Estimates from a network trained on simulations for possibly hypothetical materials (not simulated directly)

With ML-hybrid DFT (HSE06), we obtain for Sr3Sn2O7 (Fmm2) an estimated band gap of 3.98 eV.
With ML-r2SCAN+rVV10, we obtain for amorphous ZrO₂–Ga₂O₃ (71.8 mol% ZrO₂, 28.2 mol% Ga₂O₃) (remark: a learned potential made the glass) a Young's modulus of 128 GPa.
Calculations on Rb4SnTe4Se4 (Cmc21) with ML-DD-RSH-CAM with spin-orbit coupling yield an estimated band gap of 1.79 eV.
Calculations on I4/mmm KAgO(101) on F-43m GaSb(100) with ML-r2SCAN+rVV10 with HSE06 band edges yield a valence offset (film less substrate) of -2.03 eV.
With ML-DFT-PBEsol, we obtain for Mg3Zr9Ge8 (Cmmm) a shear modulus of 67 GPa.
Calculations on the crystalline MoIr–a-HfSiO₄ interface, with 2 interfacial O atoms per nm² with ML-DFT (r2SCAN) (remark: a learned potential made the glass) yield a unrelaxed work of separation of 1.62 J/m².
With an ML model of the study of adsorption in HSE06+D4 (starting from r2SCAN's structures), we obtain for a Ni₃CoS₈(20-1) slab (C2/m) an adsorption energy of Cl by HSE06+D4 of 0.22 eV.
Calculations on Cr(110) on NaTaO3(001) (orthorhombic perovskite structure) with ML-r2SCAN+rVV10 with HSE06 band edges yield an electron barrier of 0.02 eV.
Calculations on amorphous Sb78Ge12Zn10 oxide with ML-r2SCAN+rVV10 (remark: a learned potential made the glass) yield a Young's modulus of 77 GPa.
With ML-DFT (r2SCAN), we obtain for dilute-limit Ag incorporation in elemental tin (Fd-3m) a heat of solution from its element of 0.95 eV.
With ML-r2SCAN+rVV10, we obtain for TiSi7SeS7O8 (P21/c) a static dielectric constant of 5.22.
With ML-DFT-PBEsol, we obtain for La3Hf5NbAs8 (R3) a shear modulus of 58 GPa.
Calculations on an ordered CaSi₀.₅Ge₀.₅O₃(10-1) slab (P-1) (from the bulk band edges) with ML-DFT (r2SCAN) yield an ionization potential of 6.31 eV.
With ML-r2SCAN+rVV10 with HSE06 band edges, we obtain for Rh(111) on Na2O(111) (antifluorite structure) an electron barrier of 2.58 eV.
With ML-hybrid DFT (HSE06), we obtain for the (001) surface of Ca3ZnO4 (P2/m) (from the bulk band edges) an ionization potential of 5.57 eV.
With ML-DFT (r2SCAN), we obtain for a Ni₃Ge/InAlP₂ (110) stack an interface energy of 0.84 J/m².
With ML-r2SCAN with hybrid band edges, we obtain for the a-AlO₁.₀₉N₀.₂₇/ML WSe₂ interface (remark: a learned potential made the glass; this method failed a lab check) an electron barrier of 1.19 eV.
Calculations on Cs7Tl3Ag2Br18 (P3m1) with ML-r2SCAN+rVV10 yield an electron effective mass of 0.34 m_e.
With ML-DFT (r2SCAN), we obtain for CaTa₂ON₂ (P6₃/mmc) a formation energy of -1.82 eV/atom.
Calculations on NaGaSnS₄ (I-4) with ML-r2SCANh (remark: without LO-TO splitting) yield a highest zone-center phonon of 378 cm-1.
With ML-r2SCAN+rVV10, we obtain for amorphous La₀.₉₃Al₀.₀₇O₀.₅N₀.₆₇ (remark: a learned potential made the glass) a Young's modulus of 66 GPa.
With ML-r2SCAN+rVV10, we obtain for a Na₂Zn₃S₄(111) slab (Cc) a surface energy of 0.58 J/m2.
Calculations on the LaGaₓLu₁₋ₓO₃ (x = 0.5)/KₓNa₁₋ₓTaO₃ (x = 0.5) heterojunction, (001) orientation, at the in-plane lattice constant of KTaO₃ with an ML model of a dielectric-dependent hybrid + SOC (remark: this method failed a lab check) yield a hole barrier from the first layer into the second of 0.30 eV.
With ML-DFT (r2SCAN), we obtain for Rb₂Pd₂Hg (R-3m) a resistivity at 300 K of 20.4 μΩ cm.
Calculations on Er₄HfNb₆Ge₁₂Pt₃ (Pmm2) with ML-DFT (r2SCAN) yield a plasma frequency of 2.51 eV.
With ML-r2SCAN+rVV10, we obtain for GeSe₃ (Pnma) an estimated band gap of 0.73 eV.
With ML-r2SCAN+rVV10, we obtain for Bi(0001) on YAlO3(001) (orthorhombic perovskite structure) (remark: this method failed a lab check) a work of separation of 0.40 J/m².
With ML-r2SCAN+rVV10 with HSE06 band edges, we obtain for a Mg-on-Al substitution in ordered Ga₀.₂₅Al₀.₇₅Sb (P-43m) (remark: further charges may be stable) a transition level above valence band (+1/0) of 0.01 eV.
With ML-DFT (r2SCAN), we obtain for amorphous Mo₅₉Si₃₁P₁₀ (at.%) (remark: a learned potential made the glass) a density of 7.75 g/cm³.
With ML-r2SCAN+rVV10, we obtain for amorphous ZrO₂–Al₂O₃–B₂O₃ (67.5 mol% ZrO₂, 22.5 mol% Al₂O₃, 9.9 mol% B₂O₃) (remark: a learned potential made the glass) a formation energy of -3.36 eV/atom.
Calculations on the β-Al₀.₇₅In₀.₅Ga₀.₇₅O₃/β-AlGaO₃ heterojunction, (010) orientation, at the in-plane lattice constant of β-Ga₂O₃ with an ML model of a dielectric-dependent hybrid + SOC (remark: this method failed a lab check) yield a hole barrier from the first layer into the second of 0.05 eV.
Calculations on the a-Si₀.₆Ti₀.₄O₁.₇₁N₀.₁₉/ML MoS₂ interface with ML-r2SCAN with hybrid band edges (remark: a learned potential made the glass; this method failed a lab check) yield an electron barrier of 1.29 eV.